compound & theory & remark & elastic modulus [GPa] \\
\hline
melt-quenched amorphous Co24Ga20Si13Te43 (at.%) & ML-r²SCAN+rVV10 & a learned potential made the glass & 42.8 \\